Surrogate-model predictions

crystal, space group, system, method, remark, result
rutile GeO2, #136, N(i)-Zn(Ge) complex, ML-HSE06, -, "pair binding energy ((Zn(Ge)–N(i))^{0} from Zn(Ge)^{-1} + N(i)^{+1}, > 0 is attractive) 2.35 eV"
wurtzite ZnO, #186, Li(i)-Mo(Zn) complex, ML-estimated HSE06, -, "pair binding energy ((Mo(Zn)–Li(i))^{+4} from Mo(Zn)^{+3} + Li(i)^{+1}, > 0 is attractive) -1.44 eV"
zinc-blende InP, -, Fe(i)-Zn(In) complex, estimated HSE06, shallow levels aren't counted, (+1/0) CTL above the VBM 0.59 eV
rutile SnO2, -, Cu(i)-Co(i) complex, ML-predicted HSE06, -, "pair binding energy ((Co(i)–Cu(i))^{0} from Co(i)^{+1} + Cu(i)^{+1} + 2 e⁻, > 0 is attractive) 0.2 eV"
o-HfO2, #29, Cr(i)-S(O) complex, ML-HSE06, -, "pair binding energy ((S(O)–Cr(i))^{-3} from S(O)^{-1} + Cr(i)^{-2}, > 0 is attractive) 0.69 eV"
periclase (MgO), -, Sn(Mg)-In(Mg) complex, ML-estimated HSE06, -, "pair binding energy (E_F at the CBM, > 0 is attractive) 0.6 eV"
hexagonal GaN, -, S(N)-Na(Ga) complex, surrogate HSE06, -, "pair binding energy (neutral pair from neutral constituents, > 0 is attractive) 3.55 eV"
Si-I, -, complex of vanadium in an interstitial position and an As substitutional, ML-predicted HSE06, -, "pair binding energy (neutral pair from neutral constituents, > 0 is attractive) 0.49 eV"
fluorite CaF2, -, H(i)-N(F) complex, ML-estimated HSE06, -, "pair binding energy (neutral pair from neutral constituents, > 0 is attractive) 5.24 eV"
w-AlN, -, W(Al)-Be(Al) complex, estimated HSE06, -, "pair binding energy (E_F at midgap, > 0 is attractive) 0.85 eV"
α-Al2O3, R-3c, S on O's site next to interstitial C, estimated HSE06, shallow levels aren't counted, (+1/0) CTL above the VBM 3.93 eV
bixbyite Sc2O3, #206, "W hopping between interstitial positions, charge state +2", ML-r2SCAN, -, migration barrier 2.34 eV
m-ZrO2, -, N(i)-F(O) complex, ML-predicted HSE06, shallow levels aren't counted, (+4/+3) CTL above the VBM 0.89 eV
2H-WSe2, -, Fe(i)-Na(W) complex, surrogate HSE06, -, "pair binding energy ((Na(W)–Fe(i))^{-1} from Na(W)^{-2} + Fe(i)^{+1}, > 0 is attractive) 2.15 eV"
TaC, Fm-3m, "Ni migration by the vacancy mechanism, rock-salt, on C's site, paired with a vacancy of C", surrogate r2SCAN, -, migration barrier 3.84 eV
zircon-type ZrSiO4, -, Y(Zr)-Sb(Si) complex, ML-HSE06, shallow levels aren't counted, (0/-2) CTL below the CBM 1.47 eV
beta-Si3N4, -, O(i)-V(N) complex, estimated HSE06, shallow levels aren't counted, (+1/-1) CTL above the VBM 1.88 eV
diamond-cubic Ge, #227, "Ta hopping between interstitial positions, charge state +2", estimated r2SCAN, -, migration barrier 1.57 eV
alpha-SnO, P4/nmm, Li on Sn's site next to Zr on Sn's site, estimated HSE06, shallow levels aren't counted, (0/-1) CTL above the VBM 0.12 eV
4H-SiC, #186, Na(i)-P(C) complex, estimated HSE06, shallow levels aren't counted, (+2/0) CTL below the CBM 0.19 eV
orthorhombic YF3, #62, "Hf hopping between interstitial positions, charge state 0", surrogate HSE06, -, migration barrier 1.21 eV
cubic diamond (C), -, F(i)-Mg(C) complex, estimated HSE06, shallow levels aren't counted, (-2/-3) CTL above the VBM 4.91 eV
wurtzite BeO, #186, F(i)-Sc(Be) complex, ML-predicted HSE06, shallow levels aren't counted, (-2/-4) CTL above the VBM 9.23 eV
rhombohedral perovskite LaAlO3, -, Cl(i)-Ti(La) complex, ML-estimated HSE06, shallow levels aren't counted, (+3/+2) CTL above the VBM 0.23 eV
InGaZnO4, #10, "P(Zn)-Br(O) complex, ordered alloy", ML-HSE06, -, "pair binding energy (neutral pair from neutral constituents, > 0 is attractive) -0.19 eV"
sinoite (Si2N2O), -, W(Si)-Lu(Si) complex, ML-HSE06, -, "pair binding energy ((Lu(Si)–W(Si))^{+2} from Lu(Si)^{0} + W(Si)^{+2}, > 0 is attractive) 0.59 eV"
2H-MoS2, P63/mmc, C on S's site next to I on S's site, ML-estimated HSE06, -, "pair binding energy ((C(S)–I(S))^{+1} from C(S)^{0} + I(S)^{+1}, > 0 is attractive) 0.19 eV"
c-In2O3, -, O(i)-Cl(i) complex, ML-HSE06, shallow levels aren't counted, (+1/-1) CTL above the VBM 1.95 eV
alpha-quartz SiO2, P3221, Lu on Si's site next to Nb on Si's site, ML-estimated HSE06, -, "pair binding energy (E_F at the CBM, > 0 is attractive) -0.36 eV"
β-Ga2O3, -, Zr(Ga)-Mo(Ga) complex, ML-HSE06, -, "pair binding energy (neutral pair from neutral constituents, > 0 is attractive) 0.08 eV"
h-BN, #194, Ti(B)-P(B) complex, ML-predicted HSE06, -, "pair binding energy ((P(B)–Ti(B))^{0} from P(B)^{0} + Ti(B)^{0}, > 0 is attractive) 1.09 eV"
bixbyite Y2O3, #206, "Pd hopping between interstitial positions, charge state +3", ML-predicted r2SCAN, -, migration barrier 1.75 eV